Estimates from a network trained on simulations (not first-principles results)

Calculations on Al6Mg23N (space group Fm-3m) with ML-r²SCAN yield a bulk modulus B of 48.9 GPa.